Estimates from a network trained on simulations for materials that may not exist (not first-principles results):

[ML-r2SCAN+U] langbeinite-type Rb₂Mn₂(SO₄)₃: estimated band gap = 4.89 eV
[ML-r2SCAN with HSE06 band edges] tetragonal Zn₂TiO₄, Nb dopant on a Ti site (remark: further charges may be stable): transition level above valence band (+1/0) = 3.58 eV
[ML-r2SCAN+rVV10] amorphous Si₈₀H₂₀ (2.074 g/cc) (remark: a learned potential made the glass): Young's modulus = 86 GPa
[ML-r2SCAN+rVV10] monoclinic SbSeCl (P2₁/c): electron effective mass = 0.55 electron masses
[ML-r2SCAN, quasi-harmonic to first order] tetragonal CaAg₂O₄ (I4₁/a): mean linear thermal expansion at 300 K by r2SCAN = 9.6 10⁻⁶/K
[ML-r²SCAN] trigonal Y₂Si₃GePt₃Au₂ (P3m1): estimated band gap = 0.00 eV
[ML-GGA-PBEsol] orthorhombic SrO₃ (Pbcn), (010) face: ionization energy = 4.69 eV
[ML-r²SCAN] crystalline Ta3ReC4 on amorphous Al2O3 with 2 O/nm² between them (remark: a learned potential made the glass): unrelaxed work of separation = 2.73 J/m²
[an ML model of a dielectric-dependent hybrid+SOC] β-(AlₓGa₁₋ₓ)₂O₃ (x = 0.125)/β-Al₀.₇₅In₀.₅Ga₀.₇₅O₃ heterostructure on a (010) β-Al₀.₂₅In₀.₂₅Ga₁.₅O₃ substrate (remark: this method failed a lab check): electron barrier from the first layer into the second = -0.22 eV
[ML-r²SCAN] amorphous Fe₅₅B₂₈Al₁₇ (remark: a learned potential made the glass): density = 6.16 g/cm³
[an ML model of the study of adsorption in HSE06+D4 (starting from r2SCAN's structures)] orthorhombic ZrPd₂ (Pnma), (013) face: adsorption energy of OH by HSE06+D4 = -1.92 eV
[ML-r²SCAN] rhombohedral In₂B (R3̄m): plasma frequency = 7.08 eV
[ML-r²SCAN] Zn2GaPN4 (Pc): estimated band gap = 3.08 eV
[ML-r2SCAN with HSE06 band edges] tetragonal BaWO₄ (I4₁/a), Sm dopant on a Ba site (remark: further charges may be stable; 4f levels left out): transition level above valence band (+1/0) = 5.07 eV
[ML-r2SCAN+rVV10 with HSE06 band edges] Zn (0001)–KTaO₃ (110) (cubic perovskite structure) interface: electron barrier = -0.46 eV
[ML-r²SCAN] La₃Si deposited on a-HfO₂, with 7 O/nm² at the interface (remark: a learned potential made the glass; this method failed a lab check): effective work function = 3.30 eV
[ML-r2SCAN+rVV10 with HSE06 band edges] InP (110) grown on BaMg₂P₂ (101̄1): valence offset (film less substrate) = 0.02 eV
[ML-r²SCAN] tetragonal BaAu₄Al₄ (I4/m): estimated band gap = 0.00 eV
[ML-r²SCAN] tetragonal Fe₂IrPt (I4/mmm), (112) face: work function = 5.03 eV
[ML-HSE] Sr2As2O7 (C2/m), O vacancy (remark: further charges may be stable): transition level above valence band (+1/0) = 1.90 eV
[ML-r2SCAN with HSE06 band edges] orthorhombic Rb₂Li₁₄Pb₃O₁₄ (Immm), interstitial P, growth conditions most conducive to defect formation (remark: further charges may be stable): formation energy with Fermi level in mid gap = 5.27 eV
[ML-r2SCAN on a learned potential's paths] cubic Mg (Fm3̄m), Mg vacancy migration, path: the easiest: migration barrier = 0.42 eV
[ML-r²SCAN] MgSiAsP (I212121): shear modulus = 34.8 GPa
[ML-HSE] orthorhombic Mg₃WN₄ (Pmn2₁), vanadium dopant on a W site (remark: further charges may be stable): transition level above valence band (0/-1) = 1.06 eV